Ca₁₂Pt₂Rh₅WCl₂ in C2/m by ML-r2SCAN meta-GGA → plasma frequency 1.95 eV
a-B₀.₇₂N₀.₁₆H₀.₁₂ (2.321 g/cm3) by ML-r2SCAN+rVV10 (remark: a learned potential made the glass) → formation energy -0.15 eV/atom
CH₈N₃O₃P in P2₁, Li_P by ML-DD-RSH-CAM (remark: further charges may be stable) → transition level above valence band (0/-1) 4.23 eV
monoclinic Pd₇Se₂(001)/cubic hafnium carbide (100) interface by ML-r2SCAN+rVV10 (remark: this method failed a lab check) → work of separation 2.60 J/m²
Fe₂P₅O₁₅ in Pc, migration of the P vacancy, ion charge: 2, path: the easiest by ML-HSE06 on a learned potential's paths → migration barrier 1.95 eV
Ni2Be3As in P-3m1 by ML-r2SCAN meta-GGA → bulk modulus 129 GPa
AlₓGa₁₋ₓSb (x = 0.1875)/In₀.₁₈₇₅Al₀.₈₁₂₅As₀.₁₈₇₅Sb₀.₈₁₂₅ heterojunction, strained to InP (001) by ML-HSE06+SOC (remark: this method failed a lab check) → hole barrier from the first layer into the second 0.38 eV
Na₂Sr₃TiAl₆SeO₁₈ in C2/c by ML-r2SCANh → static permittivity 9.5
Ga2SnTe in R3m, (10-10) surface by ML-RPBE → adsorption energy of CO by RPBE -0.10 eV
silver niobate/BaₓSr₁₋ₓTiO₃ (x = 0.5) heterojunction, strained to BiAl₀.₇₅Lu₀.₂₅O₃ (001) by an ML model of a dielectric-dependent hybrid+SOC (remark: this method failed a lab check) → electron barrier from the first layer into the second 0.55 eV
Ge/Al0.1875Ga0.8125As0.625P0.375 on GaAs0.4375P0.5625(001) by ML-HSE06+SOC (remark: this method failed a lab check) → electron barrier from the first layer into the second 0.21 eV
Ag₃Cr in contact with amorphous silica by ML-r2SCAN meta-GGA (remark: a learned potential made the glass; this method failed a lab check) → effective work function 4.00 eV
InVO4 in Cmcm, F on O's site, in the growth that favours it most by ML-r2SCAN with HSE06 band edges (remark: further charges may be stable) → formation energy with Fermi level in mid gap 0.13 eV
Cu₅Pt₂ in C2/m, (010) facet by ML-r2SCAN meta-GGA → work function 4.87 eV
film of orthorhombic SrCaSi(001) on cubic germanium(110), coincidence cell 2 by ML-r2SCAN+rVV10 with HSE06 band edges → valence offset (film less substrate) -0.38 eV
HfO₂ (hafnium oxide) in P2₁/c, substitutional vanadium impurity at the Hf site by ML-r2SCAN with HSE06 band edges (remark: further charges may be stable) → transition level above valence band (0/-1) 2.69 eV
CdCr₂Te₄ in Fd3̄m, neutral V_Cd, Cd-rich by ML-r2SCAN meta-GGA → defect formation energy 1.60 eV
Ru₂C in Pbcn, migration of the Ru vacancy, path: the easiest by ML-r2SCAN on a learned potential's paths → migration barrier 2.44 eV
HgCdTeSe in R3m, Al_Cd, at the defect's most favorable μ limit by ML-r2SCAN+rVV10 with HSE06 band edges (remark: further charges may be stable) → formation energy with Fermi level in mid gap 0.04 eV
YInPPd in P4/nmm by ML-r2SCAN meta-GGA → bulk modulus 86 GPa
In0.3125Ga0.6875N/Cd0.125Zn0.875O on GaN(0001) by ML-HSE06+SOC (remark: this method failed a lab check) → hole barrier from the first layer into the second 0.17 eV
1L platinum disulfide supported on antimony(0001) by ML-r2SCAN+rVV10 with HSE06 band edges (remark: this method failed a lab check) → electron barrier 0.45 eV
ThMoS3 in P21/m by ML-r2SCAN meta-GGA → plasma energy in r2SCAN 1.90 eV
VPt₂/zinc oxide (0001̄) interface by ML-r2SCAN with HSE06 band edges (remark: this method failed a lab check) → electron barrier 0.25 eV
AgCuZnSiS4 in I-4 by ML-r2SCAN+rVV10 → bulk modulus 84 GPa
monoclinic arsenic triselenide (010)/monoclinic strontium pyroborate (101) interface by ML-r2SCAN+rVV10 (remark: this method failed a lab check) → work of separation 0.37 J/m²
CaCo₄In in F4̄3m, (110) facet by ML-r2SCAN meta-GGA → work function 3.45 eV
RbZnPH₄Br₄ in Pmc2₁ by ML-r2SCAN meta-GGA → shear modulus 4.33 GPa
Tl₂HfW₃O₁₂ in R3̄m by ML-r2SCAN meta-GGA → estimated band gap 3.02 eV
Ga₂Pd₆InSi in C2/m by ML-r2SCAN meta-GGA → estimated band gap 0.00 eV
barium titanate/BaTiₓGe₁₋ₓO₃ (x = 0.25) heterojunction, strained to YInO₃ (001) by an ML model of a dielectric-dependent hybrid+SOC (remark: this method failed a lab check) → electron barrier from the first layer into the second -0.20 eV
Sr₂Sc₂S₅ in Pnma by ML-r2SCAN meta-GGA → mean electron mass 1.01 electron masses